Note: every value here is a machine-learned estimate of the named method's result; none was calculated or measured. Some random noise has been added.

Question: For the silver-scandium pair (Ag_i–Sc_In) in zinc-blende InP (F-43m), what is the binding energy Eb (neutral pair from neutral constituents, energy cost of separating the pair) in ML-predicted DFT-HSE06? Answer: 0.8 eV.
At the ML-predicted DFT-HSE06 level, the E$_{bind}$ (> 0 is attractive) for neutral defects for H on O's site next to interstitial N in rutile TiO2 (P42/mnm) is 3.35 eV.
Note that the ML-predicted DFT-HSE06 binding energy (neutral defects, isolated defects minus complex) for the Ru-Mo pair (Ruᵢ–Moᵢ) in sinoite (Si₂N₂O) is 3.27 eV.
At the ML-predicted DFT-HSE06 level, the pairing energy for neutral defects (energy released on pairing) for the Li_i–Zn_Si pair in β-silicon nitride is 5.18 eV.
[ML-predicted DFT-HSE06] The defect-pair binding energy (all species neutral, positive for attraction) for a single silicon atom replacing W as a nearest neighbour of the gold adatom in monolayer WSe2 is 1.6 eV.
ML-predicted DFT-HSE06 | Ti on B's site next to interstitial Li in BN (F-43m) | pair binding energy for neutral pair from neutral constituents (positive = bound) | 0.9 eV
The ML-predicted DFT-HSE06 functional places the binding energy (neutral pair from neutral constituents, energy cost of separating the pair) for the molybdenum interstitial next to sulfur replacing carbon (Mo(i)–S(C)) in 3C-silicon carbide at about 1.0 eV.
The association energy (energy cost of separating the pair) for neutral pair from neutral constituents for the C_O–Te_O pair in rutile stannic oxide (P42/mnm), according to ML-predicted DFT-HSE06, is 1.8 eV.
ML-predicted DFT-HSE06 | a carbon–sulfur defect pair (C_i–S_As) in cubic gallium(III) arsenide | binding energy (positive if they attract) (between neutral defects) | 1.9 eV
The binding energy (positive if they attract) (between neutral defects) that ML-predicted DFT-HSE06 assigns to tellurium replacing oxygen next to cadmium replacing germanium in rutile germania is 2.9 eV.
Applied to the As-Li pair (As(Se)–Li(i)) in 2H-tungsten diselenide, ML-predicted DFT-HSE06 gives the binding energy of the complex (neutral pair from neutral constituents, energy cost of separating the pair) as about 1.6 eV.
For a S_{i}-Fe_{In} pair in CuAu-type InGaAs2 (an ordered alloy), the binding energy (neutral defects, energy cost of separating the pair) at the ML-predicted DFT-HSE06 level of theory is 1.1 eV.
With exchange and correlation described by ML-predicted DFT-HSE06, the binding energy (positive if they attract) (between neutral defects) for an interstitial Mo atom complexed with an interstitial Fe atom in cubic scandium(III) oxide (Ia-3) is 0.2 eV.
